Predictions of a model fitted to DFT (not simulated directly)

Ca2Pt4In3Ge in P-4m2 | ML-DFT-r2SCAN | plasma frequency ω_p 4.3 eV
Ca3CuAl3Si2 in P-62m | ML-DFT-r2SCAN | plasma frequency ω_p 2.7 eV